Read every value below as a machine-learned estimate of what the stated method would give, not as a calculation or measurement. Some random noise has been added.

Method: ML-predicted HSE06; property: pair binding strength (energy by which the neutral pair lies below its separate neutral constituents); structure: the nearest-neighbour configuration of an extra Sc atom between lattice sites and the Cr_i defect in ZnO; value: about 1.0 eV.
The short answer is that the ML-predicted HSE06 pair binding energy for a defect pair in Ga2O3 with the Br-on-O substitution next to the B interstitial (remark: all defects neutral) is -2.2 eV.
The value we adopt for the ML-predicted HSE06 binding energy (neutral pair relative to its separate neutral parts, positive if bound) of the nearest-neighbour configuration of S occupying one O site and interstitial Zr in HfSiO4 is about 0.62 eV.
ML-predicted HSE06 | an extra F atom between lattice sites next to a single Na atom replacing Mg in MgO (Fm-3m) | pair dissociation energy (energy needed to split the neutral pair into isolated neutral defects) | 0.7 eV
Note on the 1NN complex of the H-on-C substitution with a single As atom replacing C in SiC (F-43m): association energy (energy released on pairing, with all species neutral) with ML-predicted HSE06 is 2.7 eV.
When Ag occupying one Si site and a single Ti interstitial on neighbouring sites in ZrSiO4 (remark: all defects neutral) is treated with ML-predicted HSE06, the pairwise binding energy is 8.89 eV.
For a system consisting of the 1NN complex of a single Li interstitial with As at a site normally held by In in bixbyite In2O3, the ML-predicted HSE06 neutral-state binding energy is 0.8 eV.
The ML-predicted HSE06 number for the pair binding energy of zinc-blende InP with interstitial S sitting right next to a single Ag atom replacing In (remark: all defects neutral) is about 0.92 eV.
Here the defect-defect binding energy for an interstitial Ta atom and the Ta-on-Si substitution in adjacent positions in the SiC (P63mc) lattice (remark: all defects neutral) is given by ML-predicted HSE06 as 1.0 eV.
ML-predicted HSE06 | the nearest-neighbour pair of substitutional vanadium on the Mo site and interstitial Cl in bulk 2H-MoS2 | binding energy (drop in energy from two distant neutral defects to one neutral pair) | 0.27 eV
At the ML-predicted HSE06 level, the binding energy for the As monovacancy next to O on the As sublattice in In0.5Ga0.5As, with In and Ga in alternate (001) planes (the real alloy is mostly random) (remark: all defects neutral) is about 0.52 eV.
The value we adopt for the ML-predicted HSE06 defect binding energy (pair and separate parts all uncharged, positive means bound) of an added N atom on top of the layer directly beside a single C adatom in monolayer MoTe2 is 1.6 eV.
Here the neutral binding energy (referenced to the two isolated neutral defects, positive if pairing is favoured) for a single Ta adatom adjacent to S substituting for Se in monolayer MoSe2 is given by ML-predicted HSE06 as about 0.90 eV.
Within ML-predicted HSE06, the defect-defect binding energy for H occupying one N site paired with a single Sb atom replacing N at nearest-neighbour distance in wurtzite AlN (remark: all defects neutral) comes to 1.2 eV.
Within the ML-predicted HSE06 approximation, the pairing energy (isolated neutral defects minus neutral pair, positive if bound) for litharge-type SnO containing the Fe interstitial and an interstitial O atom as nearest neighbours takes the value 0.13 eV.
The table lists the ML-predicted HSE06 pair dissociation energy (energy needed to split the neutral pair into isolated neutral defects) for the nearest-neighbour pair of interstitial vanadium and Te occupying one O site in SnO (P4/nmm) as about -1.0 eV.
